Machine-learning estimates for known or invented materials (not simulated directly)

[ML-r2SCAN+rVV10] MgInON(010) surface (No. 29): valence band maximum below the vacuum level = 5.26 eV
[ML-r2SCAN+rVV10] NaBi2InS4 (R-3m): compression modulus = 46.5 GPa
[ML-r2SCAN+U] Ca9Mn22RhO48 (Cmc21): compression modulus = 141 GPa
[ML-r2SCAN+U] SrNiMo₂O₈ (No. 148) (remark: without LO-TO splitting): highest phonon wavenumber at q = 0 (without LO–TO splitting) = 935 cm-1
[ML-r2SCAN] V₂GaO (No. 166): Drude plasma frequency = 2.87 eV
[ML-r2SCAN with hybrid band edges] a-Si₀.₇Zr₀.₃O₂ on a Si substrate (remark: a learned potential made the glass; this method failed a lab check): conduction band discontinuity (barrier for electrons) = 2.29 eV
[ML-r2SCAN+D3] amorphous As28Si11Ga21Te40 (remark: a learned potential made the glass): formation energy E_f = -0.10 eV atom⁻¹
[ML-r2SCAN] Li4La3VPbO11 (Cmcm), (100) surface: valence band maximum below the vacuum level = 5.60 eV
[ML-r2SCAN+U, with HSE06's ε∞] KPuV2O8 (C2/m): static relative permittivity = 10.1
[ML-HSEsol] OH2 (Aea2): estimated bandgap = 7.00 eV
[ML-r2SCAN+rVV10] hexagonal Mg (0001)/cubic LaCd (111) junction (remark: this method failed a lab check): work of separation (WoS) = 1.45 J/m^2
[ML-r2SCAN] ScAl₈Zn₇Sb₇Te₁₀ (No. 52): hole effective mass m_p* = 0.60 m_e
[ML-r2SCAN+rVV10] Mg₄HgTe₅(121) surface (No. 82): surface energy γ = 0.44 J/m^2
[ML-r2SCAN] vanadium (V) (No. 229), dilute-limit Si incorporation: enthalpy of solution from the pure element = -1.56 eV
[ML-r2SCAN] TiZn₃(221) surface (No. 221): DFT-r2SCAN adsorption energy of atomic hydrogen = -0.47 eV
[ML-HSE06] Pb5Ti5O14 (P1), N on O's site (remark: further charges may be stable): (+/0) level relative to the valence band maximum = 0.01 eV